Surrogate-model predictions

When the Pb(100)/KYS₂(0001) interface is calculated with ML-r2SCAN+rVV10 (remark: this method failed a lab check: work of separation), the work of separation W_sep is 0.24 J m-2.
We ran ML-r2SCAN+rVV10 on the PtGe(001)/NaHF₂(011̄2) interface (remark: this method failed a lab check: work of separation) and found that its work of separation W_sep is 0.3 J m-2.
When the MgPd(111)/CaGeN₂(001) interface is calculated with ML-r2SCAN+rVV10 (remark: this method failed a lab check: work of separation), the work of separation W_sep is 2.06 J m-2.
When the Li₂Te(111)/GaP(111)A interface is calculated with ML-r2SCAN+rVV10, the work of separation W_sep is 0.62 J m-2.
When the RuAl(111)/SmRh(111) interface is calculated with ML-r2SCAN+rVV10, the work of separation W_sep is 4.18 J m-2.
We ran ML-r2SCAN+rVV10 on the V(110)/InAs(100) interface (remark: this method failed a lab check: work of separation) and found that its work of separation W_sep is 2.9 J m-2.
When the RhSi(100)/YPO₄(110) interface is calculated with ML-r2SCAN+rVV10 (remark: this method failed a lab check: work of separation), the work of separation W_sep is 0.63 J m-2.
When the WB₂(0001)/RuGa₂(111) interface is calculated with ML-r2SCAN+rVV10 (remark: this method failed a lab check: work of separation), the work of separation W_sep is 3.66 J m-2.
We ran ML-r2SCAN+rVV10 on the Ti₅Al₂C₃(0001)/MnIr(110) interface and found that its work of separation W_sep is 4.93 J m-2.
We ran ML-r2SCAN+rVV10 on the PdCoO₂(011̄2)/Ga₂Te₅(121) interface (remark: this method failed a lab check: work of separation) and found that its work of separation W_sep is 0.94 J m-2.
When the CuAl2-type Ta₂Si(112)/Cu(001) interface is calculated with ML-r2SCAN+rVV10 (remark: this method has passed no lab check, and failed one on pairs that react), the work of separation W_sep is 3.59 J m-2.
We ran ML-r2SCAN+rVV10 on Pm-3m ZrRh3(111) on Pnma InSbS3(001) (remark: this method failed a lab check: work of separation) and found that its work of separation W_sep is 2.15 J m-2.
When the MoC(112̄0)/AlB2-type YSi₂(101̄1) interface is calculated with ML-r2SCAN+rVV10, the work of separation W_sep is 2.81 J m-2.
We ran ML-r2SCAN+rVV10 on the TiW(111) [bcc (111)]/Ti₆Ge₅(011) interface and found that its work of separation W_sep is 3.6 J m-2.
We ran ML-r2SCAN+rVV10 on the Cs(110)/GaF₃(011̄2) interface (remark: this method failed a lab check: work of separation) and found that its work of separation W_sep is 1.25 J m-2.
We ran ML-r2SCAN+rVV10 on the Ti₅Te₄(100)/Ca₂Ge(001) interface (remark: this method failed a lab check: work of separation) and found that its work of separation W_sep is 0.7 J m-2.
When Ru(0001) on WSi2(101) (molybdenum disilicide structure) is calculated with ML-r2SCAN+rVV10 (remark: this method has passed no lab check, and failed one on pairs that react), the work of separation W_sep is 4.6 J m-2.
When P63/mcm Y5Ge3(0001) on P6/mmm YCu5(0001) is calculated with ML-r2SCAN+rVV10, the work of separation W_sep is 2.67 J m-2.
We ran ML-r2SCAN+rVV10 on Fd-3m LuRh2(110) on P63mc AlN(11-20) (remark: this method failed a lab check: work of separation) and found that its work of separation W_sep is 2.45 J m-2.
We ran ML-r2SCAN+rVV10 on Fm-3m GeTe(100) on Fm-3m SrS(100) and found that its work of separation W_sep is 0.64 J m-2.
We ran ML-r2SCAN+rVV10 on the ThCl₄(101)/PbF₂(110) interface and found that its work of separation W_sep is 0.56 J m-2.
We ran ML-r2SCAN+rVV10 on V(110) on B-ended ReB2(0001) (rhenium diboride structure) (remark: this method has passed no lab check, and failed one on pairs that react) and found that its work of separation W_sep is 5.39 J m-2.
When the CsAu(110)/BaZnOS(110) interface is calculated with ML-r2SCAN+rVV10, the work of separation W_sep is 0.75 J m-2.
We ran ML-r2SCAN+rVV10 on the Ti₃InN(111)/ThP(100) interface and found that its work of separation W_sep is 2.32 J m-2.